{"formula": "crystalline RuLu on an a-ZrO2 substrate", "xc": "ML-DFT-r2SCAN", "remark": "a learned potential made the glass; this method failed a lab check", "effective work function [eV]": 3.59}
{"formula": "orthorhombic ordered Sn0.75Ge0.25O2", "sg": "Immm", "case": "H interstitial (H_i), in the growth that favours it most", "xc": "ML-r2SCAN with HSE06 band edges", "remark": "further charges may be stable", "formation energy with Fermi level in mid gap [eV]": -0.47}
{"formula": "tetragonal SrEuAg2Te2F2", "sg": "P4mm", "xc": "ML-DFT-HSE06", "electronic permittivity": 5.39}
{"formula": "triclinic RbInCu6Hg2I8", "sg": "P-1", "xc": "ML-r2SCAN+rVV10", "hole mass [m_e]": 1.60}
{"formula": "tetragonal VSbPd2S4", "sg": "I-4m2", "xc": "ML-DFT-r2SCAN", "plasma frequency [eV]": 2.51}
{"formula": "melt-quenched amorphous 64.9SiO2·21.6Sc2O3·8.8La2O3·4.7Nb2O5", "xc": "ML-DFT-r2SCAN", "remark": "a learned potential made the glass", "formation energy [eV/atom]": -3.26}
{"formula": "melt-quenched amorphous Ge43Te35S22", "xc": "ML-r2SCAN with HSE06's shift", "remark": "a learned potential made the glass; this method failed a lab check", "predicted Tauc gap [eV]": 0.60}
{"formula": "a-Co61Cu31Sn8", "xc": "ML-DFT-r2SCAN", "remark": "a learned potential made the glass", "formation energy [eV/atom]": 0.17}
{"formula": "AsAlO3", "sg": "P21/c", "xc": "ML-r2SCAN+rVV10", "remark": "without LO-TO splitting", "highest zone-center phonon [cm⁻¹]": 960}
{"formula": "trigonal AuSbS2", "sg": "P3121", "case": "interstitial S (S_i) diffusion, path: the easiest", "xc": "ML-r2SCAN+rVV10 on a learned potential's paths", "migration barrier [eV]": 0.50}
{"formula": "a-W48Ti47Ni5", "xc": "ML-DFT-r2SCAN", "remark": "a learned potential made the glass; the modulus is about 15% above a fully relaxed glass's", "Young's modulus [GPa]": 132}
{"formula": "Fe", "sg": "Im-3m", "case": "dilute Hf solute", "xc": "ML-DFT-r2SCAN", "heat of solution from its element [eV]": 0.30}